Approximate values from a learned model for materials that may not exist.

1. BiHg2InSe4 in I-42m: ML-r²SCAN r2SCAN band gap without spin-orbit coupling 0.39 eV
2. SnCdS2 in No. 139: ML-r²SCAN r2SCAN band gap without spin-orbit coupling 0.20 eV
3. Cs2Ag2BaBr6 in No. 12: ML-r²SCAN r2SCAN band gap without spin-orbit coupling 3.18 eV
4. TiTeF8 in No. 8: ML-r²SCAN r2SCAN band gap without spin-orbit coupling 4.44 eV
5. C9H14CdN3KO10 in No. 2: ML-r²SCAN r2SCAN band gap without spin-orbit coupling 4.84 eV
6. RbSb4F13 in No. 87: ML-r²SCAN r2SCAN band gap without spin-orbit coupling 5.26 eV
7. TlCaLaCl6 in P-31c: ML-r²SCAN r2SCAN band gap without spin-orbit coupling 4.29 eV
8. B14H18Br2N2O2 in P21/c: ML-r²SCAN r2SCAN band gap without spin-orbit coupling 4.49 eV
9. C13H12AlI3B2 in No. 2: ML-r²SCAN r2SCAN band gap without spin-orbit coupling 3.09 eV
10. BaSO4 in No. 63: ML-r²SCAN r2SCAN band gap without spin-orbit coupling 6.53 eV
11. BaSn2Cl6 in No. 12: ML-r²SCAN r2SCAN band gap without spin-orbit coupling 3.44 eV
12. CH14VN11O7 in No. 109: ML-r²SCAN r2SCAN band gap without spin-orbit coupling 2.54 eV
13. Rb2ReI2Cl4 in No. 12: ML-r²SCAN r2SCAN band gap without spin-orbit coupling 1.72 eV
14. P8H8N4O2S in No. 9: ML-r²SCAN r2SCAN band gap without spin-orbit coupling 3.39 eV
15. Rb4In2Te5 in P-1: ML-r²SCAN r2SCAN band gap without spin-orbit coupling 1.93 eV
16. Al17Ga2N19 in No. 216: ML-r²SCAN r2SCAN band gap without spin-orbit coupling 3.63 eV